Surrogate-model predictions

Fd-3m LaRh2(111) on P-31c Ti3O(10-10) by ML-r2SCAN+rVV10 => work of separation 3.15 J/m²
cubic Ag (100)/cubic LaZn (111) interface by ML-r2SCAN+rVV10 => work of separation 2.01 J/m²
cubic LaSb (100)/cubic Cr3Si (110) interface by ML-r2SCAN+rVV10 => work of separation 2.49 J/m²
hexagonal Ti2GaC (0001)/hexagonal SrP (10-10) interface by ML-r2SCAN+rVV10 (remark: this method failed a lab check: work of separation) => work of separation 2.57 J/m²